Actually the ML-estimated average atomic volume of H₁₂Fe₂N₂O₅I₄F₂ is 14.48 Å^3.